| Formula | Space group | Theory | Hole mass [m_e] |
|---|---|---|---|
| Ba2Sr2Bi2S | I4/mmm | ML-r2SCAN+rVV10 | 0.5 |
| HgCdAsI | Pna2_1 | ML-r2SCAN+rVV10 | 0.7 |
| RbSrDy2CdCl11 | Pnma | ML-r2SCAN+rVV10 | 6 |
| HgBeSe2 | Pnn2 | ML-r2SCAN+rVV10 | 0.6 |
| C20H18Cl4N4S2 | P-1 | ML-r2SCAN+rVV10 | 8 |
| C5H10N2O2 | P2_1/c | ML-r2SCAN+rVV10 | 7 |
| Zn2Mo3O8 | P63mc | ML-r2SCAN+U | 8 |
| AgScTe2 | P-42_1m | ML-r2SCAN+rVV10 | 0.3 |